formula	space group	system	theory	remark	result
CdSe(000-1) with a HfNi2Si2 overlayer	-	-	ML-r2SCAN meta-GGA	-	interfacial energy 0.64 J m-2
melt-quenched amorphous Zr0.56Y0.33B0.11Ox	-	-	ML-r²SCAN with HSE06's shift	a learned potential made the glass; this method failed a lab check	estimated optical band gap Eg from the Tauc plot 5.23 eV
Be3Cd2In10S20	Fd-3m	-	ML-r2SCAN meta-GGA	-	static dielectric constant ε0 13.4
2L-VIrTe4	-	-	ML-r²SCAN+rVV10	this method failed a lab check	work of adhesion 0.413 J m-2
CoTi3S6	P31m	(10-10) surface	ML-BEEF-vdW, on RPBE's structures	-	adsorption energy ΔE_N calculated with the BEEF-vdW functional 0.35 eV
melt-quenched amorphous Hf0.71Nb0.17La0.12Ox	-	-	ML-r²SCAN+rVV10	a learned potential made the glass	elastic modulus 126 GPa
Ga0.6875In0.3125As–Ga0.3125In0.6875P heterointerface grown on InAs(001)	-	-	ML-HSE06 + spin-orbit coupling	this method failed a lab check	valence-band offset (first layer minus the second layer) 0.34 eV
Y3Ge5(010) on an AlP(110) substrate	-	-	ML-r²SCAN+rVV10 with HSE06 band edges	this method failed a lab check	n-type Schottky barrier height 0.71 eV